Machine-learning estimates, not calculations

Formula & Theory & Remark & Work of separation (WoS) [J/m^2] \\
\hline
film of Pm$\bar{3}$m KMgF$_3$(110) on Cmc2$_1$ HfGeTe$_4$(010) & surrogate r2SCAN+rVV10 & - & 0.27 \\
film of P4/mmm MnPd(101) on Pnma BaCu$_2$S$_2$(100) & surrogate r2SCAN+rVV10 & this method failed a lab check: work of separation & 2.19 \\
film of P6$_3$/mmc Mg(10$\bar{1}$0) on P6$_3$/mmc Re(0001) & surrogate r2SCAN+rVV10 & - & 2.78 \\
Pbcn W2C(101) on Fm-3m LaH2(111) & surrogate r2SCAN+rVV10 & - & 2.76 \\
Pm-3m PaIr3(110) on Pnma CaZrO3(001) & surrogate r2SCAN+rVV10 & this method failed a lab check: work of separation & 2.4 \\
Pm-3m YbPd(111) on P63mc CdS(0001)A & surrogate r2SCAN+rVV10 & this method failed a lab check: work of separation & 1.79 \\
film of Fm$\bar{3}$m Rh$_2$P(110) on P6$_3$/mmc Hf(10$\bar{1}$1) & surrogate r2SCAN+rVV10 & - & 4.24 \\
film of Cmcm CrB(111) on Im$\bar{3}$m Na(100) & surrogate r2SCAN+rVV10 & - & 1.34 \\